Surrogate-model predictions

{"compound": "cubic Ag (110) covered by orthorhombic SrNbO3 (100)", "method": "ML-r²SCAN+rVV10", "work of separation [J/m2]": 1.59}
{"compound": "rhombohedral BaTiO3 (11-20) covered by orthorhombic Ag2SO4 (011)", "method": "ML-r²SCAN+rVV10", "work of separation [J/m2]": 1.33}
{"compound": "hexagonal BN (0001) covered by cubic Nb (100)", "method": "ML-r²SCAN+rVV10", "remark": "this method failed a lab check: work of separation", "work of separation [J/m2]": 0.74}
{"compound": "P-3m1 PtS2(0001) on Fd-3m ZnFe2O4(111)", "method": "ML-r²SCAN+rVV10", "work of separation [J/m2]": 0.4}
{"compound": "tetragonal ZrO2 (100) covered by HfO2 (110) (Pca21)", "method": "ML-r²SCAN+rVV10", "work of separation [J/m2]": 3.51}
{"compound": "Ga (010)/anatase-structured TiO2 (101) stack", "method": "ML-r²SCAN+rVV10", "remark": "this method failed a lab check: a work of adhesion's change between two substrates", "work of separation [J/m2]": 0.58}
{"compound": "tetragonal Y2BiO2 (001) covered by cubic CuS2 (100)", "method": "ML-r²SCAN+rVV10", "work of separation [J/m2]": 2.99}
{"compound": "I4/mmm Mn2Au(001) on Im-3m Cs(100)", "method": "ML-r²SCAN+rVV10", "work of separation [J/m2]": 0.87}
{"compound": "rhombohedral InBO3 (10-11) covered by trigonal Cs2PtC2 (11-20)", "method": "ML-r²SCAN+rVV10", "work of separation [J/m2]": 1.01}
{"compound": "rhombohedral NaNO3 (10-14) covered by cubic Cu (100)", "method": "ML-r²SCAN+rVV10", "remark": "this method failed a lab check: work of separation", "work of separation [J/m2]": 0.56}
{"compound": "tetragonal Ag2ZnSnS4 (103) covered by hexagonal FeSn (20-21)", "method": "ML-r²SCAN+rVV10", "remark": "this method failed a lab check: work of separation", "work of separation [J/m2]": 1.55}
{"compound": "hexagonal Zr2InN (10-10) covered by orthorhombic TiSi (110)", "method": "ML-r²SCAN+rVV10", "work of separation [J/m2]": 1.68}
{"compound": "cubic Na (100) covered by monoclinic TiO (201)", "method": "ML-r²SCAN+rVV10", "work of separation [J/m2]": 1.06}
{"compound": "tetragonal YSi2 (101) covered by rhombohedral PdCoO2 (0001)", "method": "ML-r²SCAN+rVV10", "work of separation [J/m2]": 4.56}
{"compound": "P-3m1 Sc2C(0001) on P63/mmc Nb4AlC3(0001)", "method": "ML-r²SCAN+rVV10", "work of separation [J/m2]": 3.37}
{"compound": "cubic HfRu (110) covered by TiSi2 (001) (Fddd)", "method": "ML-r²SCAN+rVV10", "work of separation [J/m2]": 3.89}
{"compound": "tetragonal RuO2 (101) covered by tetragonal Ir3Si (101)", "method": "ML-r²SCAN+rVV10", "work of separation [J/m2]": 2.7}
{"compound": "P-3m1 CaCd2As2(0001) on Pnma CsPbBr3(010)", "method": "ML-r²SCAN+rVV10", "work of separation [J/m2]": 0.58}
{"compound": "hexagonal AgCoO2 (0001) covered by orthorhombic Ti6Ge5 (110)", "method": "ML-r²SCAN+rVV10", "remark": "this method failed a lab check: work of separation", "work of separation [J/m2]": 2.64}
{"compound": "hexagonal Li3P (0001) covered by rhombohedral KErTe2 (0001)", "method": "ML-r²SCAN+rVV10", "work of separation [J/m2]": 0.51}
{"compound": "cubic Rh (100) covered by monoclinic Nb6C5 (11-1)", "method": "ML-r²SCAN+rVV10", "work of separation [J/m2]": 4.6}
{"compound": "hexagonal YB2 (10-10) covered by hexagonal Nb3Te4 (10-10)", "method": "ML-r²SCAN+rVV10", "work of separation [J/m2]": 2.62}
{"compound": "I-42m Ag2ZnSnS4(001) on I41/a SrMoO4(001)", "method": "ML-r²SCAN+rVV10", "work of separation [J/m2]": 0.56}
{"compound": "tetragonal BaCu2O2 (001) covered by cubic Th (100)", "method": "ML-r²SCAN+rVV10", "remark": "this method failed a lab check: work of separation", "work of separation [J/m2]": 2.32}
{"compound": "Fm-3m Pd(100) on P6222 NbGe2(10-11)", "method": "ML-r²SCAN+rVV10", "work of separation [J/m2]": 3.87}
{"compound": "tetragonal AgAlSe2 (110) covered by cubic YSe (100)", "method": "ML-r²SCAN+rVV10", "remark": "this method failed a lab check: work of separation", "work of separation [J/m2]": 0.9}
{"compound": "orthorhombic LiC (101) covered by tetragonal Ca4P2O (001)", "method": "ML-r²SCAN+rVV10", "work of separation [J/m2]": 0.65}
{"compound": "tetragonal Cu2HgSiTe4 (001) covered by cubic Mg3NF3 (100)", "method": "ML-r²SCAN+rVV10", "work of separation [J/m2]": 0.79}
{"compound": "hexagonal Cr2AlC (0001) covered by hexagonal Nb4AlC3 (0001)", "method": "ML-r²SCAN+rVV10", "work of separation [J/m2]": 5.22}
{"compound": "orthorhombic TiB (101) covered by orthorhombic Cu2GeTe3 (101)", "method": "ML-r²SCAN+rVV10", "work of separation [J/m2]": 3.43}
{"compound": "orthorhombic Bi2Al4O9 (010) covered by rhombohedral RbLaO2 (10-14)", "method": "ML-r²SCAN+rVV10", "work of separation [J/m2]": 0.61}
{"compound": "Cu (111)/Ni2Si (101) stack", "method": "ML-r²SCAN+rVV10", "remark": "this method has passed no lab check, and failed one on pairs that react", "work of separation [J/m2]": 3.47}